Surrogate-model predictions

formula & space group & case & method & result \\
\hline
4H-SiC & - & $\mathrm{H_{i}}$-$\mathrm{Lu_{Si}}$ associate & estimated HSE & binding energy E$_{b}$ (($\mathrm{Lu_{Si}}$-$\mathrm{H_{i}}$)$^{2-}$ from $\mathrm{Lu_{Si}}^{1-}$ + $\mathrm{H_{i}}^{1-}$, energy cost of separating the pair) -0.02 eV \\
monoclinic HfO2 & P21/c & W on Hf's site next to interstitial Cr & surrogate HSE & binding energy E$_{b}$ (neutral pair from neutral constituents, energy cost of separating the pair) 0.62 eV \\